Machine-learning estimates, not calculations

Task: estimate the ML-predicted r2SCAN+rVV10 result for Pmmn TaNi3(001) on P6/mmm CoSn(10-10).
Answer: interface separation energy 4.18 J/m^2

Task: estimate the ML-predicted r2SCAN+rVV10 result for YSe(100) covered by LaH2(111).
Answer: interface separation energy 0.91 J/m^2

Task: estimate the ML-predicted r2SCAN+rVV10 result for La(111) on BeO(10−10) (wurtzite structure) (remark: this method failed a lab check: a work of adhesion's change between two substrates).
Answer: work of interfacial separation per unit area 0.85 J/m^2

Task: estimate the ML-predicted r2SCAN+rVV10 result for AlTi4N3(0001) covered by Cu2SnTe3(101).
Answer: interface separation energy 2.97 J/m^2

Task: estimate the ML-predicted r2SCAN+rVV10 result for Cr2AlC(0001) covered by Cr5B3(112).
Answer: interface separation energy 5.65 J/m^2

Task: estimate the ML-predicted r2SCAN+rVV10 result for tetragonal GeO2(100) covered by Bi(01-12) (remark: this method failed a lab check: work of separation).
Answer: interface separation energy 0.3 J/m^2

Task: estimate the ML-predicted r2SCAN+rVV10 result for Ba(110) on ZnTiO3(0001) (ilmenite structure) (remark: this method failed a lab check: a work of adhesion's change between two substrates).
Answer: work of interfacial separation per unit area 1.76 J/m^2

Q: What does ML-predicted r2SCAN+rVV10 give for Fm-3m Rh(100) on F-43m BeSe(110) (remark: this method failed a lab check: work of separation)?
A: The interface separation energy is 2 J/m^2.

Task: estimate the ML-predicted r2SCAN+rVV10 result for KSnAs(10-10) covered by Pd(110) (remark: this method failed a lab check: work of separation).
Answer: interface separation energy 2.18 J/m^2

Q: What does ML-predicted r2SCAN+rVV10 give for La2O2S(0001) covered by rhombohedral LaAlO3(10-11)?
A: The interface separation energy is 0.97 J/m^2.

Task: estimate the ML-predicted r2SCAN+rVV10 result for BaMoO3(110) covered by Er(10-10).
Answer: interface separation energy 3.2 J/m^2

Q: What does ML-predicted r2SCAN+rVV10 give for P42/mnm MoO2(001) on Pca21 ZrO2(100) (remark: this method failed a lab check: work of separation)?
A: The interface separation energy is 3.11 J/m^2.

Q: What does ML-predicted r2SCAN+rVV10 give for I4/mmm VNi3(112) on P21/c Ba3P14(010) (remark: this method failed a lab check: work of separation)?
A: The interface separation energy is 2.19 J/m^2.

Task: estimate the ML-predicted r2SCAN+rVV10 result for CaP(10-10) covered by Al(100) (remark: this method failed a lab check: work of separation).
Answer: interface separation energy 1.28 J/m^2

Q: What does ML-predicted r2SCAN+rVV10 give for BaWO4(001) covered by CaGeN2(001)?
A: The interface separation energy is 1.2 J/m^2.

Task: estimate the ML-predicted r2SCAN+rVV10 result for Fm-3m Th(111) on Fd-3m Pd13Te3(111).
Answer: interface separation energy 4.15 J/m^2

Q: What does ML-predicted r2SCAN+rVV10 give for AgScO2(01-12) covered by Co2Si(001) (remark: this method failed a lab check: work of separation)?
A: The interface separation energy is 1.48 J/m^2.

Task: estimate the ML-predicted r2SCAN+rVV10 result for hexagonal CdSe(11-20) covered by Nb3B4(001) (remark: this method failed a lab check: work of separation).
Answer: interface separation energy 2 J/m^2

Q: What does ML-predicted r2SCAN+rVV10 give for Fm-3m ScS(100) on Fm-3m LaP(100) (remark: this method failed a lab check: work of separation)?
A: The interface separation energy is 0.82 J/m^2.

Task: estimate the ML-predicted r2SCAN+rVV10 result for Gd2Sn2O7(110) covered by YRh2(110) (remark: this method failed a lab check: work of separation).
Answer: interface separation energy 2.15 J/m^2

Task: estimate the ML-predicted r2SCAN+rVV10 result for cubic TaN(100) covered by AuSn(0001).
Answer: interface separation energy 1.63 J/m^2

Task: estimate the ML-predicted r2SCAN+rVV10 result for CrB(111) covered by Mo3Ge(100).
Answer: interface separation energy 4.02 J/m^2

Q: What does ML-predicted r2SCAN+rVV10 give for P63mc MoN(11-20) on P2/c YTaO4(001) (remark: this method failed a lab check: work of separation)?
A: The interface separation energy is 2.75 J/m^2.

Q: What does ML-predicted r2SCAN+rVV10 give for the Ca(001)/Re-terminated ReB2(0001) interface (remark: this method has passed no lab check, and failed one on pairs that react)?
A: The work of interfacial separation per unit area is 2.31 J/m^2.

Q: What does ML-predicted r2SCAN+rVV10 give for In4Te3(010) covered by TiGe2(010) (remark: this method failed a lab check: work of separation)?
A: The interface separation energy is 0.69 J/m^2.

Q: What does ML-predicted r2SCAN+rVV10 give for Pm-3m RbGeI3(100) on I4/mmm Ba2ZrO4(001)?
A: The interface separation energy is 0.54 J/m^2.

Q: What does ML-predicted r2SCAN+rVV10 give for ThCl4(100) covered by hexagonal BN(0001)?
A: The interface separation energy is 0.16 J/m^2.

Q: What does ML-predicted r2SCAN+rVV10 give for MoN(11-20) covered by YGa2(0001)?
A: The interface separation energy is 3.14 J/m^2.

Q: What does ML-predicted r2SCAN+rVV10 give for Y3TaO7(110) covered by fcc Co(110) (remark: this method failed a lab check: work of separation)?
A: The interface separation energy is 1.58 J/m^2.

Task: estimate the ML-predicted r2SCAN+rVV10 result for bcc W(110) covered by cubic TaN(100).
Answer: interface separation energy 4.14 J/m^2

Task: estimate the ML-predicted r2SCAN+rVV10 result for GdTaO4(001) covered by TiAl(001) (remark: this method failed a lab check: work of separation).
Answer: interface separation energy 2.42 J/m^2

Q: What does ML-predicted r2SCAN+rVV10 give for hexagonal GaN(10-10) covered by PtSe2(0001) (remark: this method failed a lab check: work of separation)?
A: The interface separation energy is 0.53 J/m^2.